Neural-network predictions for possibly hypothetical materials (not first-principles results)

Compound & Space group & Functional & Result \\
\hline
rhombohedral Ni2GaSi3 & R-3m & ML-HSE06 & predicted VBM–CBM gap 0.00 eV \\
monoclinic Y2MnSi2(20-1) surface & C2/m & ML-r2SCAN & E_surf 1.11 J/m2 \\